Properties predicted by machine learning for materials that may not exist (not calculations):

Calculations on GdCr3 (Pm-3m) with ML-r²SCAN yield a volume magnetization μ_0M of 0.343 T. Calculations on CoLiI2F (F-43m, cubic) with ML-r²SCAN+U yield a volume magnetization μ_0M of 0.002 T.